Values estimated by a neural network for real and hypothetical materials

| Formula | Symmetry | System | Theory | Formation energy of a close antisite pair [eV] |
|---|---|---|---|---|
| ordered HgSe0.75S0.25 | P-4m2 | Hg_Se–Se_Hg double antisite, charge: 0 | ML-r2SCAN+rVV10 | 1.8 |
| ordered Ba0.5Sr0.5Pt2 | Immm | Ba_Sr–Sr_Ba double antisite, charge: 0 | ML-DFT (r2SCAN) | 0.1 |
| Sc5Ge2 | C2/c | Ge_Sc–Sc_Ge double antisite, charge: 0 | ML-DFT (r2SCAN) | 3.5 |
| rutile ruthenium dioxide | - | Ru_O–O_Ru double antisite, charge: 0 | ML-DFT (r2SCAN) | 8.6 |
| Zn3Cu6Sn6P4O20 | P-42m | Zn and Cu on each other's sites, charge: 0 | ML-DFT (r2SCAN) | 0.4 |
| MgSr2B6O12 | R-3 | Sr_Mg–Mg_Sr double antisite, charge: 0 | ML-DFT (r2SCAN) | 2.0 |
| GeAs4Te7 | P-3m1 | Te and Ge on each other's sites, charge: 0 | ML-DFT (r2SCAN) | 0.4 |
| Al2As2O7 | Fd-3m | Al_As–As_Al double antisite, charge: 0 | ML-r2SCAN+U | 0.6 |
| AuCo3C | Pm-3m | Co_Au–Au_Co double antisite, charge: 0 | ML-DFT (r2SCAN) | 1.9 |
| gadolinium cuprate | I4/mmm | Cu_Gd–Gd_Cu double antisite, charge: 0 | ML-DFT (r2SCAN) | 2.1 |
| GaZr2Si | P21/m | Ga_Si–Si_Ga double antisite, charge: 0 | ML-DFT (r2SCAN) | 0.2 |
| Hf2YB2C | I4/mmm | B_Hf–Hf_B double antisite, charge: 0 | ML-DFT (r2SCAN) | 7.9 |
| AuScZr2N4 | Imma | Au and Zr on each other's sites, charge: 0 | ML-DFT (r2SCAN) | 3.5 |
| ordered MoSe1.5S0.5 | P-6m2 | S_Se–Se_S double antisite, charge: 0 | ML-r2SCAN+rVV10 | -0.2 |
| magnesium molybdate | P2/c | Mg_Mo–Mo_Mg double antisite, charge: 0 | ML-DFT (r2SCAN) | 4.2 |
| TcW8Si | Pmma | W_Tc–Tc_W double antisite, charge: 0 | ML-DFT (r2SCAN) | -0.2 |